{"compound": "C6H9Br2IN2", "space_group": "P-1", "method": "ML-r2SCAN+rVV10", "Young's modulus (Y) [GPa]": 12.6}
{"compound": "AlBa₂InO₅", "space_group": "C2/c", "method": "ML-r2SCAN+U", "Young's modulus (Y) [GPa]": 120}